- Si0.375Ge0.5625Sn0.0625–Si1−xGex (x = 0.15625) heterointerface, pseudomorphic on In0.9375Al0.0625P(001): ML-HSE06 with spin–orbit coupling (remark: this method failed a lab check) hole barrier from the first layer into the second 0.25 eV
- Mn4Al12Cr3Fe6Au3 [Fm-3m, cubic]: ML-r²SCAN plasma frequency 2.32 eV
- amorphous Si91Sc9 oxynitride with 37% N: ML-HSE06 (remark: a learned potential made the glass) predicted gap with tail states 4.26 eV
- AuCu/SiGe(100): ML-r²SCAN with HSE06 band edges (remark: this method failed a lab check) electron barrier 0.76 eV
- Sc4TaC4 [C2/m, monoclinic], (001) face: ML-r²SCAN surface energy 1.44 J/m²
- YTl3(BO3)4 [R32]: ML-r²SCANh static permittivity 14.3
- Sr2Ti4Cr6Si9Pd [C2/m, monoclinic], V_Si^× center, at the Si-rich extreme: ML-r²SCAN defect formation energy 2.43 eV
- Sr8Hf3TiGe4O24 [Pm-3m, cubic]: ML-PBE0 electronic permittivity 4.00